Estimates for ideal, clean interfaces

{"compound": "Fm-3m Fe3Al(110) on I-43d Y2C3(110)", "method": "ML-r2SCAN+rVV10", "separation work [J/m2]": 2.4}
{"compound": "F-43m ZnS(111)B on a P4_12_12 TeO2(110) substrate", "method": "ML-r2SCAN+rVV10", "separation work [J/m2]": 0.6}
{"compound": "P-4m2 AlInP2(100) [zincblende (110)] on a Fm-3m K2Te(111) substrate", "method": "ML-r2SCAN+rVV10", "separation work [J/m2]": 0.2}
{"compound": "Fd-3m LiZn(110) on a P6_3/mmc Tm(10-11) substrate", "method": "ML-r2SCAN+rVV10", "separation work [J/m2]": 2}
{"compound": "Ga(010)/TaC(110)", "method": "ML-r2SCAN+rVV10", "remark": "this method has passed no lab check, and failed one on pairs that react", "ideal work of separation (W_sep) [J/m2]": 3}
{"compound": "CuZn(110)/Nb2C(01−12)", "method": "ML-r2SCAN+rVV10", "remark": "this method has passed no lab check, and failed one on pairs that react", "ideal work of separation (W_sep) [J/m2]": 3.1}
{"compound": "Pnma Ru4Si3(001) on a P2_12_12_1 GeF2(100) substrate", "method": "ML-r2SCAN+rVV10", "remark": "this method failed a lab check: work of separation", "separation work [J/m2]": 1.4}
{"compound": "Fm-3m Co(111) on P3121 AlPO4(0001)", "method": "ML-r2SCAN+rVV10", "remark": "this method failed a lab check: work of separation", "separation work [J/m2]": 1.5}
{"compound": "Immm Ti3B4(001) on a P-31c Ti6O(10-10) substrate", "method": "ML-r2SCAN+rVV10", "separation work [J/m2]": 3.5}
{"compound": "Cmmm BiTi8O7(010) on a P6_3/m PrBr3(10-10) substrate", "method": "ML-r2SCAN+rVV10", "remark": "this method failed a lab check: work of separation", "separation work [J/m2]": 0.6}
{"compound": "R-3c LaAlO3(10-14) on a Pm-3m Sr3BiN(110) substrate", "method": "ML-r2SCAN+rVV10", "separation work [J/m2]": 1}
{"compound": "Fm-3m Cu(110) on a Cmce Ga(111) substrate", "method": "ML-r2SCAN+rVV10", "separation work [J/m2]": 2.7}
{"compound": "Pnma PtGe(001) on P63/mmc Zr(0001)", "method": "ML-r2SCAN+rVV10", "separation work [J/m2]": 3.8}
{"compound": "P4_2/mmc PtS(112) on a Fd-3m C(111) substrate", "method": "ML-r2SCAN+rVV10", "separation work [J/m2]": 3}
{"compound": "C2/m Pt3Si(11-1) on a Fddd Ag2SO4(111) substrate", "method": "ML-r2SCAN+rVV10", "remark": "this method failed a lab check: work of separation", "separation work [J/m2]": 1.4}
{"compound": "Fm-3m NdTe(100) on a P4_2/n Nb3Si(100) substrate", "method": "ML-r2SCAN+rVV10", "separation work [J/m2]": 2}
{"compound": "Fm-3m BaO(100) on Im-3 IrP3(100)", "method": "ML-r2SCAN+rVV10", "separation work [J/m2]": 1.2}
{"compound": "P6_3/mmc Er(10-10) on a P4/nmm CaHBr(001) substrate", "method": "ML-r2SCAN+rVV10", "remark": "this method failed a lab check: work of separation", "separation work [J/m2]": 0.4}
{"compound": "P-6m2 MoP(0001) on a Pnma LaGaO3(110) substrate", "method": "ML-r2SCAN+rVV10", "remark": "this method failed a lab check: work of separation", "separation work [J/m2]": 1.9}
{"compound": "Mg(0001)/SrHfO3(001)", "method": "ML-r2SCAN+rVV10", "remark": "this method failed a lab check: a work of adhesion's change between two substrates", "ideal work of separation (W_sep) [J/m2]": 0.9}
{"compound": "R-3m Bi3Se4(0001) on a Fm-3m Al(111) substrate", "method": "ML-r2SCAN+rVV10", "separation work [J/m2]": 1}
{"compound": "Im-3m W(110) on a P6_3/mmc Ti(0001) substrate", "method": "ML-r2SCAN+rVV10", "separation work [J/m2]": 5.8}
{"compound": "P63/mcm Hf5Ge3(10-11) on I4/mmm VNi3(101)", "method": "ML-r2SCAN+rVV10", "separation work [J/m2]": 4.7}
{"compound": "F-43m AlAs(110) on a Pnnm OsSb2(101) substrate", "method": "ML-r2SCAN+rVV10", "separation work [J/m2]": 1.4}
{"compound": "C2/m Pt3Si(10-1) on an I4/mmm Pa(101) substrate", "method": "ML-r2SCAN+rVV10", "separation work [J/m2]": 5}
{"compound": "Pm-3m NbRh3(100) on a Pnma NiGe(011) substrate", "method": "ML-r2SCAN+rVV10", "separation work [J/m2]": 3.8}
{"compound": "Pm-3m SrTl(110) on I-42d CuGaS2(101)", "method": "ML-r2SCAN+rVV10", "remark": "this method failed a lab check: work of separation", "separation work [J/m2]": 1.5}
{"compound": "Fd-3m HfW2(100) on an I4_1/a SrZnF4(001) substrate", "method": "ML-r2SCAN+rVV10", "remark": "this method failed a lab check: work of separation", "separation work [J/m2]": 2}
{"compound": "Ta(110) on Al-ended Ta2AlC(0001) (211 MAX structure)", "method": "ML-r2SCAN+rVV10", "remark": "this method has passed no lab check, and failed one on pairs that react", "ideal work of separation (W_sep) [J/m2]": 4.4}
{"compound": "P6_3/mmc Ru(0001) on a Pm-3m CsBr(110) substrate", "method": "ML-r2SCAN+rVV10", "remark": "this method failed a lab check: work of separation", "separation work [J/m2]": 0.6}
{"compound": "P6_3/mmc Ru2B3(10-10) on a P4_2/mnm MgF2(110) substrate", "method": "ML-r2SCAN+rVV10", "remark": "this method failed a lab check: work of separation", "separation work [J/m2]": 0.8}
{"compound": "P-6m2 WC(10-11) on a P6_3mc MoN(10-11) substrate", "method": "ML-r2SCAN+rVV10", "separation work [J/m2]": 6.1}